Surrogate-model predictions

With ML-r2SCAN+rVV10, we obtain for the ZnF$_{2}$(110)–K(110) interface (remark: this method failed a lab check: a work of adhesion's change between two substrates) a work of separation of 0.84 J/m².